Neural-network predictions for possibly hypothetical materials:

Task: estimate the ML-DFT (r2SCAN) result for Rb4NaLi5Nb6O20 [C2/c].
Answer: electron band mass 1.75 mₑ

Q: What does ML-DFT (r2SCAN) give for LiCu3Ge2O6 [C2/m]?
A: The electron band mass is 0.58 mₑ.